A machine-learned model estimated all of the following values to approximate the stated functional; they are not calculations or measurements. Some random noise has been added.

Estimated work of separation after relaxation for the Pt(111)/α-cristobalite-type SiO2(001) boundary decorated with carbon at an areal density of 3.5 nm^-2 (remark: not checked against measurements) (estimated DFT-r2SCAN): 1.53 J/m2.
As for the Au(111)/TiN(001) junction incorporating 1.1e15 atoms/cm² of zirconium (remark: not checked against measurements), the relaxed work of separation (impurity left on the energetically preferred surface) with estimated DFT-r2SCAN comes out at 2.64 J/m2.
Density functional theory with estimated DFT-r2SCAN puts the relaxed separation work for W(110) on PtSi(111) with oxygen at 0.17 monolayer coverage between them (remark: not checked against measurements) at 2.8 J/m2.
If estimated r2SCAN+rVV10 is used for the Au(111)/Pt-terminated PtCoO2(0001) boundary decorated with 0.86 ML of silicon (remark: this method has passed no lab check, and failed one on pairs that react), the resulting interfacial work of separation is about 2.3 J/m2.
In the estimated DFT-r2SCAN description of Mo(110) bonded to tetragonal zirconia-type ZrO2(001) with 1.1e15 atoms/cm² of magnesium in between (remark: not checked against measurements), the relaxed work of adhesion is about 1.11 J/m2.
The estimated DFT-r2SCAN number for the film-substrate work of separation (including relaxation, with the impurity remaining on the surface where it is more stable) of Ir(111) on RuB2(110) with 9.1 atoms of carbon per square nanometre trapped beneath the film (remark: not checked against measurements) is 3.02 J/m2.
Entry for the Re(0001)-on-WO3(010) interface carrying 1.2e15 nitrogen atoms per square centimetre (remark: this method failed a lab check: a work of adhesion's change between two substrates): estimated r2SCAN+rVV10 work of separation after relaxation = about 0.5 J/m2.
Modelling YOF(0001) covered first with sulfur at 7.3 atoms per nm² and then with CuAu(101) (remark: not checked against measurements) with estimated DFT-r2SCAN, one finds that the interfacial work of separation (both surfaces relaxed, impurity retained by the one that binds it more strongly) is 0.07 J/m2.
For a system consisting of the TiN(001)-on-C49-type TiSi2(111) interface carrying carbon at a dose of 5.8e14 cm^-2 (remark: not checked against measurements), the estimated DFT-r2SCAN interfacial work of separation (both surfaces relaxed, impurity retained by the one that binds it more strongly) is 1.1 J/m2.
The estimated DFT-r2SCAN functional places the relaxed work of separation (cost per unit area of detaching the film, with the impurity on the more favourable face) for Ba(110) on Ni2Si(100) with titanium at a coverage of 1.67 ML between them (remark: not checked against measurements) at about 1.25 J/m2.
What does estimated DFT-r2SCAN give for the work of separation of B-terminated W2B(001) covered first with carbon at an areal density of 7.6 nm^-2 and then with Au(111) (remark: not checked against measurements)? 0.8 J/m2.
Within estimated DFT-r2SCAN, the work of separation (relaxed, with the impurity staying on whichever surface gives the lower energy) for the Co(0001)/TaN-terminated Ta2N(-12-11) boundary decorated with oxygen at 4.9 atoms per nm² (remark: not checked against measurements) comes to 2.7 J/m2.
Question: For the Fe(110)/Sc2O3(110) stack with 1.2e15 fluorine atoms per square centimetre between the layers (remark: not checked against measurements), what is the work of separation (relaxed, with the impurity staying on whichever surface gives the lower energy) in estimated DFT-r2SCAN? Answer: 1.0 J/m2.
Question: For Ag(111) bonded to Ti5Si3(10-10) with 1.1e15 atoms/cm² of hydrogen in between (remark: this method has passed no lab check, and failed one on pairs that react), what is the relaxed work of separation (cost per unit area of detaching the film, with the impurity on the more favourable face) in estimated r2SCAN+rVV10? Answer: 1.4 J/m2.
The work of separation (relaxed, with the impurity staying on whichever surface gives the lower energy) for the Al(111)/ε-TaN-type TaN(11-20) junction incorporating 12.3 atoms/nm² of carbon (remark: not checked against measurements), according to estimated DFT-r2SCAN, is 1.2 J/m2.
The relaxed work of separation (impurity left on the energetically preferred surface) for Pt(001) on PtCoO2(11-20) with 3.5 atoms of oxygen per square nanometre trapped beneath the film (remark: this method has passed no lab check, and failed one on pairs that react), according to estimated r2SCAN+rVV10, is 2.66 J/m2.
